Wherever a method is named below, the value is a machine-learned estimate of what it would give, not a calculation or measurement. Some random noise has been added.

As for CuAl2 on Si(001) with the Ag_i defect at the interface (remark: an idealized interface), the dopant segregation energy with estimated r2SCAN comes out at -2.0 eV.
At the estimated r2SCAN level, the segregation energy (best interface site versus semiconductor bulk, negative values favour pile-up) for the C_Ge substitutional defect at the interface between Ru and Ge(110) (remark: an idealized interface) is -0.7 eV.
The estimated r2SCAN data give the segregation energy (negative when the best interface site is more stable than a site inside the semiconductor) for Be on the Si sublattice in the interfacial region of Mg/Si(110) (remark: an idealized interface) as about -1.2 eV.
The estimated r2SCAN result for the segregation energy (final minus initial energy as the dopant leaves the semiconductor interior for the best interface site) of an interface between Tl (hcp) and Si(001) containing Sc at an interstitial site (remark: an idealized interface) is -1.96 eV.
In this work, the interface segregation energy (lowest-energy interface site minus semiconductor bulk site) for a single Co interstitial at the plane of contact between La (fcc) and Si(001) (remark: an idealized interface) at the estimated r2SCAN level is about -1.9 eV.
The estimated r2SCAN result for the interfacial segregation energy of Ge occupying one Si site at the interface of Si(110) with an overlayer of HfGe2 (remark: an idealized interface) is about 0.0 eV.
Using estimated r2SCAN, we find that the bulk-to-interface segregation energy for the H_i defect at the plane of contact between Os and Si(001) (remark: an idealized interface) is about -1.8 eV.
Evaluating the bulk-to-interface segregation energy for P on the Si sublattice sitting between the TiGe2 film and the SiGe(001) surface (remark: an idealized interface) with estimated r2SCAN gives -1.1 eV.
The estimated r2SCAN number for the bulk-to-interface segregation energy of the Cu2As/Si(001) interface with one Se atom in place of a host Si atom (remark: an idealized interface) is -1.0 eV.
Evaluating the segregation energy per atom (most stable interface position minus a position inside the semiconductor) for one As atom in place of a host Si atom at the junction of amorphous Dy0.9Si0.1O1.55 and SiGe(001) (remark: an idealized interface; a learned potential made the glass) with estimated r2SCAN gives -0.39 eV.
Evaluating the segregation energy (negative when the best interface site is more stable than a site inside the semiconductor) for Al on a host lattice site at the boundary between Ge(111) and a film of NiSi2 (remark: an idealized interface) with estimated r2SCAN gives -0.7 eV.
The estimated r2SCAN number for the segregation energy per dopant atom of an extra B atom between lattice sites at an interface site in the Cr/Ge(111) stack (remark: an idealized interface) is -3.7 eV.
The estimated r2SCAN data give the segregation energy (negative when the best interface site is more stable than a site inside the semiconductor) for the V3Si/Si(110) interface with Bi at a site normally held by Si (remark: an idealized interface) as -1.4 eV.
System: Ta at an interstitial site placed at the NiSi2-on-Ge(111) interface (remark: an idealized interface); functional: estimated r2SCAN; interface segregation energy (lowest-energy interface site minus semiconductor bulk site): -4.0 eV.
Our estimated r2SCAN estimate of the interfacial dopant segregation energy for one Be atom in place of a host Ge atom sitting between the NiSi film and the Ge(110) surface (remark: an idealized interface) is about -0.8 eV.
